Estimated by a model fitted to DFT

{"compound": "I4/mmm TaNi2(112) deposited on Pnma HfSi(210)", "method": "estimated r2SCAN+rVV10", "interface separation energy [J/m2]": 3.9}
{"compound": "Pm-3m TiIr3(100) deposited on P-3m1 TiTe2(0001)", "method": "estimated r2SCAN+rVV10", "interface separation energy [J/m2]": 2}
{"compound": "Pm-3m Sc3InN(100) deposited on P-42_1m AgYTe2(001)", "method": "estimated r2SCAN+rVV10", "remark": "this method failed a lab check: work of separation", "interface separation energy [J/m2]": 1.5}
{"compound": "R-3m PtCoO2(0001) deposited on P6/mmm YCu5(0001)", "method": "estimated r2SCAN+rVV10", "interface separation energy [J/m2]": 6}
{"compound": "Fm-3m PaAs(100) deposited on P6_3/mmc NbSe2(0001)", "method": "estimated r2SCAN+rVV10", "interface separation energy [J/m2]": 1.6}
{"compound": "P63mc MoN(10-10) on F-43m AlAs(110)", "method": "estimated r2SCAN+rVV10", "remark": "this method failed a lab check: work of separation", "interface separation energy [J/m2]": 2.3}
{"compound": "P4/mmm FePd(101) deposited on Fm-3m SrS(100)", "method": "estimated r2SCAN+rVV10", "remark": "this method failed a lab check: work of separation", "interface separation energy [J/m2]": 1}
{"compound": "P6_3/mmc Zr(0001) deposited on P6_3/mmc Ta2GaC(0001)", "method": "estimated r2SCAN+rVV10", "interface separation energy [J/m2]": 5.1}
{"compound": "P-3m1 Ag2F(01-11) deposited on Pm-3m MgPd(110)", "method": "estimated r2SCAN+rVV10", "interface separation energy [J/m2]": 2.1}
{"compound": "Cmcm NiB(110) deposited on I-43d Y2C3(110)", "method": "estimated r2SCAN+rVV10", "interface separation energy [J/m2]": 3.3}
{"compound": "P4/mcc TaTe4(100) deposited on P3_121 GaPO4(10-12)", "method": "estimated r2SCAN+rVV10", "remark": "this method failed a lab check: work of separation", "interface separation energy [J/m2]": 0.4}
{"compound": "P6/mmm YB2(10-10) deposited on P6_3/mcm Zr5Al3C(10-11)", "method": "estimated r2SCAN+rVV10", "interface separation energy [J/m2]": 4.6}
{"compound": "Sr(111)/HfSi(210) (FeB structure)", "method": "estimated r2SCAN+rVV10", "remark": "this method has passed no lab check, and failed one on pairs that react", "work of interfacial separation per unit area [J/m2]": 1.6}
{"compound": "AgMg(110)/Mo2N(101) (anti-anatase structure)", "method": "estimated r2SCAN+rVV10", "remark": "this method has passed no lab check, and failed one on pairs that react", "work of interfacial separation per unit area [J/m2]": 2.7}
{"compound": "Fm-3m Rh(100) deposited on Fm-3m Al(111)", "method": "estimated r2SCAN+rVV10", "interface separation energy [J/m2]": 5.5}
{"compound": "Pnma SrRuO3(010) deposited on Pnma CoB(210)", "method": "estimated r2SCAN+rVV10", "interface separation energy [J/m2]": 2.5}